Approximate values: calculated results with some random noise added.

The entry for vacancy-assisted diffusion of substitutional copper on beryllium sites in wurtzite BeO (P6_3mc, hexagonal, 2- charge state, unpaired electrons: 1) records the approximate hybrid DFT (HSE06) E_mig within the (0 0 1) plane as 1.83 eV.
The table lists the approximate hybrid DFT (HSE06) ΔEm ([0 0 1] direction) for S_i migration in rutile GeO2 (P4_2/mnm, tetragonal, neutral charge state) as 0.79 eV.
Estimated ΔEm ([0 0 1] direction) for interstitial vanadium diffusion in zircon-type ZrSiO4 (I4_1/amd, tetragonal, 2+ charge state, unpaired electrons: 3) (approximate hybrid DFT (HSE06)): about 1.01 eV.
[approximate DFT (r2SCAN)] The energy barrier for three-dimensional migration for Zn_i migration in bixbyite Sc2O3 (Ia-3, cubic, 2+ charge state) is about 0.07 eV.
Note that the approximate hybrid DFT (HSE06) energy barrier for three-dimensional migration for Si migration by the interstitial mechanism in TiO2 (I41/amd, anatase, charge +4) is about 1.94 eV.
For the ΔEm ([0 0 1] direction) of vacancy-assisted diffusion of substitutional carbon on oxygen sites in rutile SnO2 (P4_2/mnm, tetragonal, neutral charge state, unpaired electrons: 2) (remark: At the lowest form or the saddle a carrier is only weakly bound, and spreads over much of the supercell), approximate DFT (r2SCAN) yields about 2.40 eV.
Based on approximate hybrid DFT (HSE06), the E_mig within the (0 0 1) plane for C migration by the interstitial mechanism in ZnO (P63mc, wurtzite, charge +4) is estimated at 1.42 eV.
For vacancy-assisted diffusion of substitutional copper on cadmium sites in zinc-blende CdTe (F-43m, cubic, 3- charge state) (remark: The guest and the vacancy have formal charges of one sign, so they may repel, and be kept together only by the definition), we find the approximate DFT (r2SCAN) energy barrier for three-dimensional migration to be 0.8 eV.
